These calculated values have been blurred a little, so none is exact

wurtzite ZnO, substitutional Mg on the Zn sublattice beside substitutional Cl on the O sublattice; approximate HSE06; charge-neutral pair binding energy: -0.07 eV
HfZrO4 in Pc, carbon on the oxygen site next to strontium substituting for hafnium, an ordered alloy; approximate HSE06; complex binding energy with E_F at the conduction band's bottom: -1.46 eV